Estimated by a model fitted to DFT

| compound | theory | remark | ideal work of separation (W_sep) [J m-2] |
|---|---|---|---|
| Fe(100) deposited on HfTe₅(010) | estimated r²SCAN+rVV10 | - | 1.31 |
| RuB₂(001) deposited on Na(100) | estimated r²SCAN+rVV10 | - | 1.71 |
| Zr₂Ni(101) deposited on KLaO₂(101̄4) | estimated r²SCAN+rVV10 | this method failed a lab check: work of separation | 1.19 |
| YbSi₂(112̄0) deposited on Mg₃NF₃(100) | estimated r²SCAN+rVV10 | this method failed a lab check: work of separation | 0.78 |
| HfMo₂(100) deposited on Ba₃GeO(010) | estimated r²SCAN+rVV10 | this method failed a lab check: work of separation | 1.89 |
| TaIr₃(100) deposited on Co₂Al₉(001) | estimated r²SCAN+rVV10 | - | 6.13 |
| NbC(100) deposited on PtIn₂(110) | estimated r²SCAN+rVV10 | - | 1.43 |
| Nb₂B₃(010) deposited on TlBr(110) | estimated r²SCAN+rVV10 | this method failed a lab check: work of separation | 1.36 |